Crystal & Space group & Method & Result \\
\hline
Mn16AlV7Se48 & P-6m2 & ML-DFT-r2SCAN & Poisson ratio (ν) 0.259 \\
Ra$_{2}$SrTeO$_{6}$ & R$\bar{3}$ & ML-DFT-HSE06 & density 7.67 g/cc \\